Machine-learning estimates, not calculations

estimated HSE06 gives Si on Hf's site next to interstitial Li in monoclinic HfO2 [P21/c] (remark: shallow levels aren't counted) a transition level above valence band (+1/0) of 4.52 eV. ML-estimated HSE06 gives substitutional F on the C site paired with substitutional B on the Si site in beta-CSi (remark: shallow levels aren't counted) a transition level above valence band (+1/0) of 1.76 eV. estimated HSE06 gives substitutional Cl on the O site paired with substitutional C on the O site in alpha-quartz GeO₂ (remark: shallow levels aren't counted) a transition level above valence band (+1/0) of 3.27 eV. estimated HSE06 predicts that B on Si's site next to Ga on Si's site in diamond cubic Si [Fd-3m] (remark: shallow levels aren't counted) has a transition level above valence band (0/-1) of 0.21 eV. estimated HSE06 gives Ga on Sr's site next to Mo on Ti's site in tetragonal SrTiO3 [I4/mcm] (remark: shallow levels aren't counted) a transition level above valence band (+2/+1) of 3 eV. ML-estimated HSE06 gives Ga on In's site next to Ga on P's site in zinc-blende InP [F-43m] (remark: shallow levels aren't counted) a transition level above valence band (+4/+2) of 0.04 eV. ML-predicted HSE06 gives F on O's site next to interstitial Li in α-quartz SiO2 [P3221] (remark: shallow levels aren't counted) a transition level above valence band (0/-2) of 7.66 eV. ML-estimated HSE06 gives Y on Al's site next to interstitial Co in α-Al2O3 [R-3c] (remark: shallow levels aren't counted) a transition level above valence band (+1/0) of 6.5 eV. ML-HSE06 gives the N self-interstitial paired with substitutional Mn on the Al site in wurtzite AlN [P6₃mc, No. 186] (remark: shallow levels aren't counted) a transition level above valence band (-1/-2) of 3.85 eV. estimated HSE06 gives substitutional Si on the O site paired with substitutional As on the O site in tetragonal rutile O₂Sn (remark: shallow levels aren't counted) a transition level above valence band (+1/-1) of 2.77 eV. ML-HSE06 gives a N vacancy paired with substitutional Ag on the Ga site in wurtzite GaN [P6₃mc, No. 186] (remark: shallow levels aren't counted) a transition level above valence band (+1/0) of 1.23 eV. ML-estimated HSE06 gives substitutional Li on the W site paired with substitutional Ca on the W site in 2H-Se₂W (remark: shallow levels aren't counted) a transition level above valence band (-1/-2) of 0.87 eV. ML-estimated HSE06 predicts that substitutional Be on the Zr site paired with substitutional Al on the Zr site in m-O₂Zr (remark: shallow levels aren't counted) has a transition level above valence band (+1/0) of 0.71 eV. estimated HSE06 gives Sn on Si's site next to a vacancy of N in β-Si3N4 [P63/m] (remark: shallow levels aren't counted) a transition level above valence band (+1/0) of 2.56 eV. ML-estimated HSE06 predicts that Mo on Ga's site next to interstitial Li in beta-Ga2O3 [C2/m] (remark: shallow levels aren't counted) has a transition level above valence band (+3/+2) of 1.7 eV. estimated HSE06 predicts that substitutional Nb on the Ti site paired with substitutional Br on the O site in rutile O₂Ti (remark: shallow levels aren't counted) has a transition level above valence band (+4/+2) of 0.42 eV. estimated HSE06 predicts that Cl in an interstitial position paired with substitutional C on the Zn site in wurtzite OZn [P6₃mc, No. 186] (remark: shallow levels aren't counted) has a transition level above valence band (+3/+1) of 1.41 eV. surrogate HSE06 predicts that Mn in an interstitial position paired with substitutional Si on the Al site in B3 AlAs (remark: shallow levels aren't counted) has a transition level above valence band (+1/0) of 1.89 eV. surrogate HSE06 predicts that substitutional Sr on the La site paired with substitutional B on the La site in hexagonal La₂O₃ (remark: shallow levels aren't counted) has a transition level above valence band (-1/-3) of 4.75 eV. ML-predicted HSE06 gives the O self-interstitial paired with substitutional Li on the Zr site in HfO₄Zr [Pc, No. 7] (ordered alloy) (remark: shallow levels aren't counted) a transition level above valence band (-3/-5) of 2.81 eV. ML-HSE06 gives vanadium in an interstitial position paired with substitutional Cl on the S site in cubic SZn (remark: shallow levels aren't counted) a transition level above valence band (+3/+2) of 0.81 eV. ML-HSE06 gives an As vacancy paired with substitutional F on the As site in zinc-blende AsGa [F4̄3m, No. 216] (remark: shallow levels aren't counted) a transition level above valence band (+1/0) of 0.88 eV. surrogate HSE06 gives substitutional Hf on the Zr site paired with substitutional Ag on the Zr site in O₄SiZr [I4₁/amd, No. 141] (remark: shallow levels aren't counted) a transition level above valence band (-1/-2) of 1.7 eV. ML-HSE06 gives Co in an interstitial position paired with substitutional Ti on the Y site in cubic O₃Y₂ [Ia3̄, No. 206] (remark: shallow levels aren't counted) a transition level above valence band (+4/+3) of 0.76 eV.